| Crystal | Symmetry | Functional | Bulk over shear modulus |
|---|---|---|---|
| C14H6K2O18Eu2 | P-1, no. 2 | ML-r2SCAN+rVV10 | 2.29 |
| Zr4Sc4CoNiPd2 | Amm2, no. 38 | ML-r²SCAN | 3.58 |